Rough figures, taken from calculations and perturbed at random.

What does approximate r2SCAN give for the free energy of segregation to grain boundaries of Ti alloyed with Sn (T = 600 K)? -0.5 eV.
When a gallium-on-antimony antisite in GaSb (gallium antimonide) (remark: Ga_Sb(-1) may not be converged) is treated with approximate HSE06, the transition level above valence band (-1/-2) is about -0.23 eV.
If approximate r²SCAN+rVV10 with HSE06 band edges is used for GeO₂ (101) (P4₂/mnm)/RuAs₂ (010) (Pnnm), the resulting conduction offset (film less substrate) is 0.18 eV.
For a bilayer with BN on top of InSe, we find the approximate r²SCAN+rVV10 with HSE06 band edges electron barrier from the lower sheet into the upper to be 2.34 eV.
Modelling the junction between MgS and In₀.₃₇₅Ga₀.₆₂₅As₀.₂₅P₀.₇₅ grown on GaAs(110) (remark: this method failed a lab check: barrier for electrons) with approximate HSE06 + spin-orbit coupling, one finds that the electron barrier from the first layer into the second is -0.50 eV.
Estimated transition level above valence band (+2/+1) for the complex formed by aluminum at the silicon position and an oxygen monovacancy in zircon-type ZrSiO₄ (approximate r2SCAN): about 0.34 eV.
The approximate r2SCAN number for the binding energy (positive if they attract) (Mg_Si(-2) + v_Si(-2) → Mg_Si–v_Si(-4)) of the complex formed by magnesium at the silicon position and a silicon monovacancy in 4H-silicon carbide (P6₃mc) (remark: Mg_Si–v_Si(-4) may not be converged; Mg_Si–v_Si can rearrange into a lower defect; v_Si can rearrange into a lower defect) is -1.7 eV.
What does approximate HSE06 give for the binding energy (positive if they attract) (between neutral defects) of K on Sn's site next to K on Sn's site in α-SnO (P4/nmm)? about -0.12 eV.
For MoTe₂ (0001) (P6₃/mmc) covered by SrO (100) (Fm3̄m), the work of separation expected from approximate r²SCAN+rVV10 is about 0.54 J/m².
Approximate HSE06 | the complex formed by calcium at the hafnium position and calcium at the hafnium position in monoclinic hafnium oxide | binding energy (positive if they attract) (Fermi level at mid-gap) | about -0.4 eV
System: the complex formed by magnesium at the boron position and an interstitial hydrogen atom in h-boron nitride (P6₃/mmc); functional: approximate HSE06; metastable transition level below conduction band (0/-1): 0.20 eV.
